Values estimated by a neural network for possibly hypothetical materials.

## Ni3Ge on β-Ga2O3(100)
ML-r²SCAN with HSE06 band edges results
remark: this method failed a lab check
n-type Schottky barrier height: 0.45 eV

## rhombohedral Zn18Ag4Pd3Au2 (R3m, No. 160)
ML-DFT (r2SCAN) results
estimated electronic band gap: 0.00 eV

## monoclinic Y2O3 (yttrium sesquioxide) (C2/m, No. 12), N at the O position (N_{O})
ML-hybrid DFT (HSE06) results
remark: further charges may be stable
(0/-) acceptor level above the valence band: 2.03 eV

## tetragonal Ce2MgZnAs2N2 (P-4m2, No. 115)
ML-DFT (r2SCAN) results
estimated electronic band gap: 0.60 eV

## orthorhombic CsMnInTe3 (Cmcm, No. 63)
ML-hybrid DFT (HSE06) results
estimated electronic band gap: 1.32 eV

## amorphous Mo86Lu14 oxynitride with 50% N
ML-r²SCAN+rVV10 results
remark: a learned potential made the glass
formation energy relative to the pure elements: -1.64 eV/atom

## monoclinic Pr2Zn2Ga2IrRu(010) surface (Cm, No. 8)
ML-DFT (PBEsol) results
surface formation energy: 1.30 J/m2

## melt-quenched amorphous Si0.82B0.18O1.12N0.53
ML-r²SCAN+rVV10 results
remark: a learned potential made the glass
formation energy relative to the pure elements: -2.20 eV/atom